Estimates, from a fitted model

Columns: ML-estimated fundamental band gap [eV]; ML-estimated volume per atom [Å³]; ML-estimated Debye temperature [K]; ML-estimated bulk modulus B [GPa]
Cd4RbN3, 0.77 17.71 246 72
CuSbO2Br, 1.8 17.99 227 38
Sn1.98Ba0.02SiS4, 2.3 24.5 215 23
Sr2.94Cd0.06B2S6, 3.2 23.0 278 39
TaTiN3, 1.3 10.73 527 240
MoTl2TeS6, 1.6 25.8 161 22
Ag3TaS4, 2.6 25.0 157 24
Nb2Rb3SbS11, 2.0 26.9 197 19
Cd0.78Fe0.22O, 1.9 12.64 343 150
MoCs2F6, 2.4 19.77 188 19
NaInS1.45Se0.55, 2.8 22.1 269 45
Rh3FeRb6K3Cl20, 1.9 27.8 184 20
AlCsTe2 [C2/c], 2.7 40.2 114 13
AgScSe2, 1.3 22.1 216 61
RbTb9Zn4S18, 2.6 23.5 271 63
Rb2VAg0.01Cu0.99S4, 1.8 26.8 205 23
Sn2Sr3O5F4, 4.5 13.89 401 100
Cs1.92In0.08PbCl6, 2.9 31.6 123 11
Sm2Mg4Sc2Ga2Se13, 1.9 24.3 252 52
C3H6P4I6 [P21/c], 2.1 23.3 141 10
Ta2AlNO5, 2.8 10.88 526 230
Ag3AlCaKF9, 4.5 14.10 304 64
InVBa2O6, 2.6 14.51 425 120
CrTl0.92As0.08S2, 0.9 20.2 236 57
Tl2DyCu3Te4, 0.67 26.3 161 37
V0.06Ga1.94O3 [C2/m], 4.4 10.48 562 190
Cs6Ho21S34I, 2.4 27.3 234 49
Mg0.6Zn0.4Se, 3.5 24.5 259 55
Lu0.5Tb0.5NO4, 4.6 12.07 357 90
InMgPS, 2.5 24.2 307 63
CaAl2P2 [P63/mmc], 1.2 21.2 472 71
BaI2V2O11 [Cm], 2.4 15.07 285 42